Machine-learning estimates, not calculations

the IrO2(101)–Ca(001) interface was studied in ML-r2SCAN+rVV10 (remark: this method has passed no lab check, and failed one on pairs that react), where its work of separation equals 3.74 J/m².
the Pm-3m SrMg(111)/P63/mmc Ti3Al(20-21) interface was studied in ML-r2SCAN+rVV10, where its work of separation equals 2.06 J/m².
the P63/mmc BaNiO3(11-20)/R-3c Ga2O3(10-11) interface was studied in ML-r2SCAN+rVV10, where its work of separation equals 0.99 J/m².
the Pm-3m YbIn(110)/Pm-3m ScPt3(100) interface was studied in ML-r2SCAN+rVV10, where its work of separation equals 3.66 J/m².
the Fm-3m ScSe(100)/R-3m NaInSe2(10-14) interface was studied in ML-r2SCAN+rVV10 (remark: this method failed a lab check: work of separation), where its work of separation equals 0.76 J/m².
the P63/mmc Ti(10-10)/I4/mcm W2B(101) interface was studied in ML-r2SCAN+rVV10, where its work of separation equals 5.56 J/m².
Within ML-r2SCAN+rVV10, the P63/mmc Hf2S(10-10)/Fm-3m SrF2(110) interface (remark: this method failed a lab check: work of separation) is found to have a work of separation of 0.64 J/m².
Within ML-r2SCAN+rVV10, the Pm-3m TaIr3(100)/R3c BiFeO3(11-20) interface (remark: this method failed a lab check: work of separation) is found to have a work of separation of 3.24 J/m².
the Fddd RuGa2(001)/R-3 Te4O9(0001) interface was studied in ML-r2SCAN+rVV10, where its work of separation equals 1.1 J/m².
Within ML-r2SCAN+rVV10, the P41212 Ti5Si4(100)/R-3m Th3N4(0001) interface (remark: this method failed a lab check: work of separation) is found to have a work of separation of 2.43 J/m².
Within ML-r2SCAN+rVV10, the OsB2(110)–Rh(001) interface (remark: this method has passed no lab check, and failed one on pairs that react) is found to have a work of separation of 4.81 J/m².
P63/mmc Ti(0001) on Pnnm CaCl2(100) was studied in ML-r2SCAN+rVV10 (remark: this method failed a lab check: work of separation), where its work of separation equals 0.99 J/m².
Pbcn W2C(101) on P-6m2 MoP(10-11) was studied in ML-r2SCAN+rVV10, where its work of separation equals 4.15 J/m².
the LiTaO3(11−20)–Li(110) interface was studied in ML-r2SCAN+rVV10 (remark: this method failed a lab check: a work of adhesion's change between two substrates), where its work of separation equals 1.6 J/m².
Within ML-r2SCAN+rVV10, the P4/mmm FePt(001)/Cmce Bi2TeO6(010) interface (remark: this method failed a lab check: work of separation) is found to have a work of separation of 2.74 J/m².
the Pm-3m LaB6(111)/Fm-3m Ag(110) interface was studied in ML-r2SCAN+rVV10, where its work of separation equals 1.41 J/m².
Within ML-r2SCAN+rVV10, the P4/nmm BiOCl(001)/R-3m RbLaO2(0001) interface is found to have a work of separation of 0.26 J/m².
Within ML-r2SCAN+rVV10, Pbam Ru5Si3(010) on Pbcm TlF(100) (remark: this method failed a lab check: work of separation) is found to have a work of separation of 0.73 J/m².
the P-421c Pd4S(100)/I-42d CuGaS2(101) interface was studied in ML-r2SCAN+rVV10 (remark: this method failed a lab check: work of separation), where its work of separation equals 1.66 J/m².
the TaN-terminated Ta2N(10−11)–Hf(0001) interface was studied in ML-r2SCAN+rVV10 (remark: this method has passed no lab check, and failed one on pairs that react), where its work of separation equals 3.83 J/m².
Pnma NiSi(001) on Pnma Fe3C(010) was studied in ML-r2SCAN+rVV10, where its work of separation equals 3.86 J/m².
the P21/m ZrTe3(001)/Pm-3m ThRh3(100) interface was studied in ML-r2SCAN+rVV10, where its work of separation equals 2.45 J/m².
P63/mmc Ti(0001) on Cmcm ZrGe2(001) was studied in ML-r2SCAN+rVV10, where its work of separation equals 3.68 J/m².
the P42/mnm MgH2(101)/P-4m2 Si3Ge(210) [diamond structure (310)] interface was studied in ML-r2SCAN+rVV10, where its work of separation equals 1.22 J/m².
the P42/nmc HfO2(101)/Pnma BaCO3(001) interface was studied in ML-r2SCAN+rVV10, where its work of separation equals 0.44 J/m².
the I4/mmm Pt2Si(100)/P6322 Ni3N(0001) interface was studied in ML-r2SCAN+rVV10, where its work of separation equals 3.85 J/m².
Within ML-r2SCAN+rVV10, the P63/mmc Ta3AlC2(0001)/Pm-3m HoTl(110) interface is found to have a work of separation of 3.27 J/m².
Within ML-r2SCAN+rVV10, the P63/mmc Cd(10-10)/Cmcm Fe3Al2Si4(021) interface is found to have a work of separation of 1.66 J/m².
Within ML-r2SCAN+rVV10, the P6/mmm ThNi2(10-11)/I41md NbAs(101) interface is found to have a work of separation of 2.95 J/m².
Within ML-r2SCAN+rVV10, P6/mmm AlB2(10-12) on P-4m2 InGaSb2(112) [zincblende (110)] (remark: this method failed a lab check: work of separation) is found to have a work of separation of 1.34 J/m².
Within ML-r2SCAN+rVV10, the Fm-3m Rb2Te(110)/F-43m InAs(100) interface is found to have a work of separation of 0.47 J/m².
Within ML-r2SCAN+rVV10, the P63mc CdS(10-10)/R-3m RbYS2(11-20) interface is found to have a work of separation of 0.7 J/m².